Estimates for ideal, clean interfaces

* film of Co2MnGe(111) [Fm-3m] on MgBr2(0001) [P-3m1]: estimated r²SCAN+rVV10 (remark: this method failed a lab check: work of separation) work of separation 0.5 J/m²
* film of MoB2(10-14) [R-3m] on Ti2GaN(0001) [P63/mmc]: estimated r²SCAN+rVV10 work of separation 5.1 J/m²
* film of Er(0001) [P63/mmc] on SrAg5(11-21) [P6/mmm]: estimated r²SCAN+rVV10 work of separation 2.3 J/m²
* film of ZrRh3(100) [Pm-3m] on NiSb2(101) [Pnnm]: estimated r²SCAN+rVV10 work of separation 3.3 J/m²
* I41/amd ScVO4(101) on C2/m In2Si2O7(010): estimated r²SCAN+rVV10 work of separation 1.4 J/m²
* film of NiSi2(110) [Fm-3m] on YGe(010) [Cmcm]: estimated r²SCAN+rVV10 work of separation 2.1 J/m²
* film of ZrB2(10-11) [P6/mmm] on Mo3Ga(100) [Pm-3n]: estimated r²SCAN+rVV10 work of separation 3.9 J/m²
* Cmcm NiB(111) on C2/m Ni3Sn4(001): estimated r²SCAN+rVV10 work of separation 2.4 J/m²
* Pm-3n Nb3Au(110) on P63/mmc AuSn(10-11): estimated r²SCAN+rVV10 work of separation 3.2 J/m²
* Fd-3m LiZn(110) on Pm-3n Nb3Sn(110): estimated r²SCAN+rVV10 work of separation 2.9 J/m²
* film of Au(110) [Fm-3m] on Ca2PI(0001) [R-3m]: estimated r²SCAN+rVV10 (remark: this method failed a lab check: work of separation) work of separation 0.4 J/m²
* film of SrNbO3(010) [Pnma] on SrZrO3(010) [Pnma]: estimated r²SCAN+rVV10 (remark: this method failed a lab check: work of separation) work of separation 2.9 J/m²
* film of AlP(110) [F-43m] on GeSb2Te4(0001) [R-3m]: estimated r²SCAN+rVV10 work of separation 0.3 J/m²
* film of Co2FeAl(110) [Fm-3m] on NdRhO3(001) [Pnma]: estimated r²SCAN+rVV10 (remark: this method failed a lab check: work of separation) work of separation 3.1 J/m²
* film of RhSi(110) [P213] on CdS(110) [F-43m]: estimated r²SCAN+rVV10 (remark: this method failed a lab check: work of separation) work of separation 1 J/m²
* film of HoAs(100) [Fm-3m] on LiC(011) [Immm]: estimated r²SCAN+rVV10 (remark: this method failed a lab check: work of separation) work of separation 0.5 J/m²